Surrogate-model predictions

When one Sc atom in place of a host In atom in the first coordination shell of substitutional Sr on the Zn site in crystalline InGaZnO4, with Ga and Zn ordered in rows is calculated with surrogate HSE06, the binding energy (positive if they attract) (Fermi level at the valence band's top) is 0.14 eV.
When the Zr_Al-Cr_i complex in alpha-Al2O3 is calculated with surrogate HSE06 (remark: shallow levels aren't counted), the +2/+1 charge-state transition energy above the VBM is 4.22 eV.
We ran estimated HSE06 on Cl on N's site next to interstitial Cu in BN (F-43m) (remark: shallow levels aren't counted) and found that its thermodynamic 0/-1 level above the valence band is 5.68 eV.
When the O_P substitutional defect directly beside a single B atom replacing In in zinc-blende InP is calculated with ML-predicted HSE06, the pair binding energy for a Fermi level at mid-gap is 0.44 eV.
When C on Ga's site next to interstitial K in monoclinic Ga2O3 is calculated with ML-estimated HSE06, the binding energy in the neutral charge state is 0.81 eV.
When interstitial Cd, q = 0 in HfO2 (polar orthorhombic) is calculated with ML-predicted HSE06, the rate-limiting migration barrier is 1.42 eV.
When Cu on Si's site next to Y on Hf's site in hafnon, HfSiO4 is calculated with ML-predicted HSE06, the binding energy (positive if they attract) (Cu_Si(+1) + Y_Hf(-1) → Cu_Si–Y_Hf(0)) is 0.56 eV.
When substitutional Mg on the Sn site in the first coordination shell of W at a site normally held by Sn in rutile SnO2 (P42/mnm) is calculated with ML-predicted HSE06 (remark: shallow levels aren't counted), the thermodynamic charge transition level (+2/+1) from the valence band is 0.1 eV.
When C interstitial in charge state -2 in ZrO2 (P42/nmc) (tetragonal) is calculated with estimated r2SCAN, the rate-limiting migration barrier is 1.52 eV.
When a Ga_Al substitution next to a hydrogen atom at an interstitial site in zinc-blende AlAs is calculated with ML-estimated HSE06, the binding energy in the neutral charge state is 0.07 eV.
When Mo on Sr's site next to a vacancy of Ti in tetragonal SrTiO3 is calculated with ML-estimated HSE06 (remark: shallow levels aren't counted), the 0/-1 thermodynamic level below the CBM is 1.86 eV.
We ran surrogate HSE06 on a complex of substitutional Lu on the Si sublattice and Sc in place of one Si atom in alpha-quartz SiO2 (remark: shallow levels aren't counted) and found that its distance of the 0/-1 level below the conduction band is 5.84 eV.